Estimates, from a fitted model

# ML-estimated fundamental band gap [electron volts]; ML-estimated thermal conductivity [W/(m K)]; ML-estimated heat of formation [eV/atom]; ML-estimated static dielectric constant; ML-estimated Debye temperature [K]
zirconium palladium oxide Zr3PdO8 = 2.3 4.12 -2.97 22 510
cesium gallium fluoride Cs10Ga3F19 = 8.3 0.79 -3.07 7.0 190
samarium magnesium antimonide SmMg3Sb3 = 0.51 2.59 -0.72 21 250
K2ScC4O10F = 6.0 1.54 -2.15 6.3 400
erbium lutetium silver sulfide Er0.8Lu0.2AgS2 = 2.4 0.75 -1.50 15 230
aluminum indium selenide Al0.1In0.9Se = 1.4 3.15 -0.64 11 180
rubidium cerium mercury sulfide RbCeHgS3 = 2.4 0.85 -1.53 12 180
Nd0.03Dy0.97O1.4H0.2 = 4.6 2.10 -3.58 17 380
EuTi0.87Nb0.13O3 = 1.4 2.98 -3.43 64 510
Li2MgReB2H17 = 5.4 2.18 -0.20 6.2 380
RbTi0.44W1.56O6 = 3.3 1.41 -2.44 26 320
molybdenum tin sulfide Mo0.8Sn0.2S2 = 1.3 11.8 -0.80 13 300
Cs3PrB2O6 = 4.7 1.04 -2.69 10 230
Ru0.92W0.08AsS = 1.0 10.8 -0.53 25 470
As0.9P0.1 = 0.59 3.73 0.00 21 250
CsZn2FeCl2O3 = 3.1 2.37 -1.74 7.3 230
Cd0.24Zn3.76SeS3 = 3.1 5.3 -0.98 9 310
Cu2Si0.7Sn0.3S3 (Cc) = 1.8 1.36 -0.53 11 330
CdSiSb2 = 1.0 4.68 -0.03 15 220
CdPO3 = 4.7 3.04 -2.09 10 340
La3Ge2S8Cl = 2.8 1.04 -1.67 14 270
Nd2Se3MoO12 = 3.5 1.39 -2.05 15 310
Ba2Sb0.14As1.86S5 = 2.1 0.74 -1.24 14 220
Ba3Bi2Te2S4 = 0.9 0.66 -1.40 35 200